Surrogate-model predictions

Q: What does ML-estimated HSE06 give for a C interstitial beside La replacing a Hf atom in HfSiO4 (space group I41/amd)?
A: The fixed-charge binding energy (q = 0) is 0.8 eV.

Q: What does ML-estimated HSE06 give for Nb_C + V_C complex in charge state +1 in C (space group Fd-3m) (diamond-cubic)?
A: The migration barrier is 9.42 eV.

Q: What does ML-predicted r2SCAN give for interstitially diffusing Fe in charge state +3 in rutile SnO2?
A: The migration barrier is 0.58 eV.

Q: What does ML-HSE06 give for a P_La substitution paired with an O vacancy in rhombohedral LaAlO3?
A: The binding energy (attraction positive) for P_La(0) + v_O(+2) → P_La–v_O(+2) is 0.89 eV.

Task: estimate the ML-HSE06 result for Br on O's site next to Li on Ti's site in rutile (TiO2).
Answer: complex binding energy for total charge +2 1.39 eV

Task: estimate the ML-HSE06 result for germanium in place of one aluminum atom beside a F_As substitution in zinc-blende AlAs (space group F-43m) (remark: shallow levels aren't counted).
Answer: thermodynamic charge transition level (+2/+1) from the valence band 0.31 eV

Q: What does ML-estimated HSE06 give for the interstitial Fe atom, q = 0 in bixbyite Sc2O3?
A: The long-range migration barrier is 0.86 eV.

Q: What does surrogate HSE06 give for the Nb_Y-V_Y pair in the -1 charge state in Y2O3 (space group Ia-3) (bixbyite)?
A: The energy barrier for diffusion (excluding formation) is 3.28 eV.